Estimates, from a fitted model

compound | ML-estimated work function [electron volts]
AlSi is 4.4
Ti2Te3O11 is 5.7
GaSiTe is 4.8
RbSb0.2Bi0.8Se2 is 4.2
Eu4P2O3 is 3.0
Si2Ge3O7 is 5.3
YbBeAgBr4Cl2 is 5.2
TlBi0.28Sb0.72Te2 is 4.8